# Values estimated by a neural network for materials that may not exist

With ML-r2SCAN on a learned potential's paths, we obtain for O vacancy migration in Sr$_3$Ca$_3$Gd$_2$Rh$_2$O$_{12}$ (R-3c, rhombohedral) (ion charge: -2, path: the easiest) an E$_{mig}$ of 0.83 eV.
Calculations on O vacancy migration in La$_3$TiO$_6$ (P2$_1$/c, monoclinic) (path: the easiest) with ML-r2SCAN on a learned potential's paths yield an E$_{mig}$ of 0.82 eV.
With ML-HSE06 on a learned potential's paths, we obtain for O vacancy migration in tristrontium aluminate (R3, rhombohedral) (ion charge: 2, path: the easiest) an E$_{mig}$ of 0.51 eV.
Calculations on Al vacancy migration in aluminum orthoniobate (P2/c, monoclinic) (ion charge: 3, path: the easiest) with ML-r2SCAN on a learned potential's paths yield an E$_{mig}$ of 2.21 eV.
Calculations on Cu vacancy migration in Cu$_2$BeGeS$_4$ (I-42m, tetragonal) (ion charge: 1, path: the easiest) with ML-r2SCAN on a learned potential's paths yield an E$_{mig}$ of 0.87 eV.
With ML-r2SCAN on a learned potential's paths, we obtain for Hf vacancy migration in ScHf$_2$Ir$_3$ (P4/mmm, tetragonal) (path: the easiest) an E$_{mig}$ of 1.86 eV.
With ML-r2SCAN on a learned potential's paths, we obtain for interstitial Ag (Ag_i) diffusion in wurtzite-stannite ZnAg2GeS4 (ion charge: 1, path: the easiest) an E$_{mig}$ of 0.17 eV.
Calculations on Yb migration by the vacancy mechanism in YbCoB5O10 (P21/c) (charge: 2, path: the easiest) with ML-r2SCAN+U on a learned potential's paths yield an E$_{mig}$ of 2.61 eV.
With ML-r2SCAN on a learned potential's paths, we obtain for O vacancy migration in Ca$_4$SbAsO (P1, triclinic) (ion charge: -2, path: the easiest) an E$_{mig}$ of 2.51 eV.
Calculations on Sn vacancy migration in stannous selenide (Pnma, orthorhombic) (ion charge: 2, path: the easiest) with ML-HSE06 on a learned potential's paths yield an E$_{mig}$ of 0.81 eV.
With ML-r2SCAN on a learned potential's paths, we obtain for Ga migration by the interstitial mechanism in VGa2 (P6/mmm) (path: the easiest) an E$_{mig}$ of 0.22 eV.
Calculations on Zn migration by the interstitial mechanism in Cu2ZnUO6 (Fm-3m) (charge: 2, path: the easiest) with ML-r2SCAN on a learned potential's paths yield an E$_{mig}$ of 0.51 eV.
Calculations on interstitial Ag diffusion in Sr$_2$Ag$_2$NiO$_2$S$_2$ (I4/mmm, tetragonal) (ion charge: 1, path: the easiest) with ML-r2SCAN on a learned potential's paths yield an E$_{mig}$ of 0.01 eV.
With ML-HSE06 on a learned potential's paths, we obtain for Te vacancy migration in stannous telluride (Pnma, orthorhombic) (ion charge: -2, path: the easiest) an E$_{mig}$ of 0.49 eV.
Calculations on Ca vacancy migration in calcium bismuth tantalate (Cmc2$_1$, orthorhombic) (ion charge: 2, path: the easiest) with ML-r2SCAN on a learned potential's paths yield an E$_{mig}$ of 3.54 eV.
With ML-HSE06 on a learned potential's paths, we obtain for Te vacancy migration in GeBi$_4$Te$_7$ (P-3m1, trigonal) (ion charge: -2, path: the easiest) an E$_{mig}$ of 1.27 eV.
Calculations on La vacancy migration in La$_2$Mn$_2$O$_7$ (Fd-3m, cubic) (ion charge: 3, path: the easiest) with ML-r2SCAN+U on a learned potential's paths yield an E$_{mig}$ of 2.70 eV.
With ML-r2SCAN+rVV10 on a learned potential's paths, we obtain for Ag vacancy migration in CaTbAgTe$_3$ (Cmcm, orthorhombic) (ion charge: 1, path: the easiest) an E$_{mig}$ of 1.08 eV.
Calculations on Sn vacancy migration in CsKSnO$_3$ (Cmcm, orthorhombic) (ion charge: 2, path: the easiest) with ML-r2SCAN on a learned potential's paths yield an E$_{mig}$ of 1.42 eV.
With ML-r2SCAN on a learned potential's paths, we obtain for Cu vacancy migration in Cu$_2$ZnScS$_4$ (Pmn2$_1$, orthorhombic) (ion charge: 1, path: the easiest) an E$_{mig}$ of 0.68 eV.
Calculations on interstitial Bi diffusion in elemental bismuth (P6$_3$/mmc, hexagonal) (path: the easiest) with ML-r2SCAN on a learned potential's paths yield an E$_{mig}$ of 0.05 eV.
Calculations on Zn vacancy migration in trizinc divanadate (Cmce, orthorhombic) (ion charge: 2, path: the easiest) with ML-r2SCAN on a learned potential's paths yield an E$_{mig}$ of 0.78 eV.
With ML-HSE06 on a learned potential's paths, we obtain for Zn vacancy migration in Zn$_4$SeS$_3$ (P-43m, cubic) (ion charge: 2, path: the easiest) an E$_{mig}$ of 1.12 eV.
With ML-r2SCAN on a learned potential's paths, we obtain for Ga vacancy migration in CuGa$_2$ (I4/mcm, tetragonal) (path: the easiest) an E$_{mig}$ of 0.31 eV.